Estimates for ideal, clean interfaces

Compound & Theory & Remark & Ideal work of separation (W$_{sep}$) [J/m²] \\
\hline
Fm-3m Co2FeAl(111) on Fm-3m Al(111) & surrogate r2SCAN+rVV10 & - & 4.16 \\
Cs$_2$S(100)/Cu$_2$ZnSnS$_4$(001) interface & surrogate r2SCAN+rVV10 & - & 0.85 \\
P4/mmm TaRu(101) on Pm-3m YAg(111) & surrogate r2SCAN+rVV10 & - & 3.03 \\
TmTl(110)/Nb$_3$Si(110) interface & surrogate r2SCAN+rVV10 & - & 2.91 \\
ZnGeP$_2$(110)/BaF$_2$(110) interface & surrogate r2SCAN+rVV10 & - & 0.29 \\
LaZn(110)/ScRh$_3$(100) interface & surrogate r2SCAN+rVV10 & - & 4.15 \\
Ta$_2$AlC(0001)/Ti$_2$AlC(0001) interface & surrogate r2SCAN+rVV10 & - & 5.67 \\
I4/mmm Hf3Te2(001) on Fm-3m NaF(100) & surrogate r2SCAN+rVV10 & this method failed a lab check: work of separation & 0.22 \\
In(110)/Ru$_7$B$_3$(10$\bar{1}$0) interface & surrogate r2SCAN+rVV10 & - & 2.85 \\
Co$_2$MnGa(100)/WN(10$\bar{1}$0) interface & surrogate r2SCAN+rVV10 & - & 3.84 \\
TaB(010)/NdSb(100) interface & surrogate r2SCAN+rVV10 & - & 2.92 \\
Cu$_3$Au(110)/MnIr(112) interface & surrogate r2SCAN+rVV10 & - & 4.12 \\